Crystal	Theory	Remark	Threshold shift [V]
amorphous SiO2/HfO2 with an oxide layer of 75% Ta and 25% Mg	ML-r2SCAN meta-GGA	a learned potential made the glass; this method failed a lab check; the HfO2 is largely crystalline	-0.155